Compound  Space group  Method  Bulk modulus [GPa]
AsScO$_{2}$  R-3m  ML-r2SCAN meta-GGA  139
TaRu$_{2}$Zn$_{2}$  P-3m1  ML-r2SCAN meta-GGA  183
CeVS$_{2}$  P-42$_{1}$m  ML-r2SCAN meta-GGA  78
Ru$_{2}$MnO$_{4}$  P4$_{2}$/mbc  ML-r2SCAN meta-GGA  181